Estimates for ideal, clean interfaces

When a Bi(0001) coating on TiAl-terminated antiperovskite-type Ti3AlN(111) is calculated with ML-r²SCAN+rVV10 (remark: this method has passed no lab check, and failed one on pairs that react), the work of separation is 1.4 J/m². When P63/mmc K3As(10-10) on F-43m AlAs(110) is calculated with ML-r²SCAN+rVV10, the work of separation is 0.4 J/m². We ran ML-r²SCAN+rVV10 on cubic Mo(111) on tetragonal LaCuOSe(100) (remark: this method failed a lab check: work of separation) and found that its work of separation is 2 J/m². We ran ML-r²SCAN+rVV10 on tetragonal Pd4Se(110) on cubic ScAs(100) and found that its work of separation is 2.4 J/m².